Output of a DFT surrogate for materials that may not exist (not first-principles results).

Q: What does ML-r2SCAN give for amorphous Zr56Ta30Al14 oxide (remark: a learned potential made the glass)?
A: The total dielectric constant (electronic + ionic) is 20.1.

Q: What does an ML model of a learned potential give for amorphous Al72Y12Si10Sc6 oxide?
A: The volumetric mass density is 3.23 g cm⁻³.

Q: What does ML-r²SCAN on a learned potential's paths give for vacancy-mediated Ag self-diffusion in rhombohedral Ca4Ag2Ge (R-3m) (path: the easiest)?
A: The migration energy ΔEm is 0.90 eV.

Task: estimate the ML-r2SCAN result for a neutral Sc monovacancy (V_Sc) in hexagonal BaScAu4 (P-6m2) (scandium-rich environment).
Answer: E_f 2.41 eV

Task: estimate the ML model of a dielectric-dependent hybrid + spin-orbit coupling result for the Ca0.5Pb0.5Zr0.25Hf0.75O3/La0.5Bi0.5Sc0.5Lu0.5O3 heterojunction (substrate: Sr0.5Pb0.5Ti0.75Ge0.25O3(001)) (remark: this method failed a lab check).
Answer: conduction band offset ΔEc (positive if lower in Ca0.5Pb0.5Zr0.25Hf0.75O3) -0.69 eV

Task: estimate the ML model of a learned potential result for amorphous Si77Ta23 oxynitride with 23% N.
Answer: volumetric mass density 3.69 g cm⁻³

Task: estimate the ML-r²SCAN on a learned potential's paths result for vacancy-mediated Fe self-diffusion in tetragonal Ti3VFe4 (P4/mmm) (path: the easiest).
Answer: migration energy ΔEm 1.60 eV

Q: What does ML-r2SCAN give for orthorhombic Zn2MgSiS4 (Pmn21)?
A: The isotopically pure average lattice thermal conductivity at 300 K (r2SCAN, BTE) is 8.7 W m⁻¹ K⁻¹.

Task: estimate the ML-r²SCAN+rVV10 result for tetragonal ThSn2N(001) surface (P4/nmm).
Answer: E_vac − EF 4.59 eV

Q: What does ML-r2SCAN give for orthorhombic ordered Cs0.5Na0.5SiTe2 (Fmm2)?
A: The G-modulus is 4.71 GPa.

Task: estimate the ML-r2SCAN result for tetragonal PtGe2P2 (P42mc).
Answer: static dielectric constant ε0 22.1

Q: What does ML-r2SCAN give for the (010) surface of CsTbHgSe3 (Cmcm) (remark: 4f levels left out)?
A: The ionization potential is 3.05 eV.

Q: What does ML-r2SCAN give for orthorhombic Cr2CuC2 (Cmcm)?
A: The ħω_p is 2.59 eV.

Q: What does ML-r²SCAN+rVV10 with HSE06 band edges give for the cubic NiMnSb(111)/cubic CrN(100) contact (remark: this method failed a lab check)?
A: The electron Schottky barrier is 0.43 eV.

Task: estimate the ML-r²SCAN+U result for PbUNbO6 (P-31c).
Answer: formation energy -2.80 eV/atom

Q: What does ML-r²SCAN+rVV10 with HSE06 band edges give for Nb(110)/monolayer PbI2 (remark: this method failed a lab check)?
A: The electron Schottky barrier is 1.08 eV.

Q: What does ML-r²SCAN+rVV10 with HSE06 band edges give for the β-Mo2N(001)/trigonal MgI2(0001) contact (remark: this method failed a lab check)?
A: The electron Schottky barrier is 0.39 eV.

Task: estimate the ML-r2SCAN result for amorphous Si46Ta42Y12 oxynitride with 40% N (remark: a learned potential made the glass).
Answer: form. energy -2.19 eV/atom

Task: estimate the ML-r2SCAN result for tetragonal ZnScReN4 (P42/m).
Answer: B0 126 GPa

Q: What does ML-r²SCAN+U give for CaYCrO4 (P4122) (remark: without LO-TO splitting)?
A: The highest phonon wavenumber at q = 0 (without LO–TO splitting) is 668 cm⁻¹.

Q: What does ML-r2SCAN give for trigonal K2TeO3 (potassium tellurite) (P-3)?
A: The optical dielectric constant calculated with r2SCAN is 2.71.

Task: estimate the ML-r2SCAN result for monoclinic CsSb3O8(001) surface (P21/c).
Answer: ionization potential 6.11 eV

Task: estimate the ML-r²SCAN+rVV10 result for Ag(111) deposited on zinc blende-structured SiC(110) (remark: this method failed a lab check).
Answer: W_sep 1.87 J m⁻²

Task: estimate the ML-r2SCAN result for orthorhombic HgW4S8 (Amm2).
Answer: isotopically pure average lattice thermal conductivity at 300 K (r2SCAN, BTE) 12.2 W m⁻¹ K⁻¹

Q: What does ML-r²SCAN+U give for monoclinic FeSnF4 (C2/c) (at a temperature of 300 K)?
A: The phonon thermal conductivity of the isotopically pure crystal is 1.49 W m⁻¹ K⁻¹.

Task: estimate the ML-r²SCAN with HSE06 band edges result for a Mg monovacancy (V_Mg) in orthorhombic RbMgPO4 (rubidium magnesium phosphate) (Pna21) (at the chemical potential limit most favorable to the defect) (remark: further charges may be stable).
Answer: defect formation enthalpy with the Fermi energy at midgap 1.42 eV

Task: estimate the ML-r²SCAN+rVV10 result for triclinic C22H32CdN12O10 (P-1).
Answer: mh* 13.1 m0

Task: estimate the ML-r2SCAN result for tetragonal Mg2FeIr9 (P4/mmm).
Answer: formation energy -0.15 eV/atom

Task: estimate the ML-r²SCAN+rVV10 result for Ni(111) on MoSi2(001) (molybdenum disilicide structure) (remark: this method failed a lab check).
Answer: W_sep 4.46 J m⁻²

Task: estimate the ML-HSE06 result for a Ca antisite on the Mg site (Ca_Mg) in orthorhombic CaMgS2 (Pmma) (remark: further charges may be stable).
Answer: (-1/0) level relative to the valence band maximum 3.85 eV

Q: What does ML-r²SCAN+rVV10 give for monoclinic Ho4ScON4 (C2/m)?
A: The B0 is 188 GPa.

Task: estimate the ML-r²SCAN with HSE06 band edges result for Pd on the Sr site (Pd_Sr) in monoclinic SrZn2(AsO4)2 (P21/c) (at the chemical potential limit most favorable to the defect) (remark: further charges may be stable).
Answer: defect formation enthalpy with the Fermi energy at midgap 1.89 eV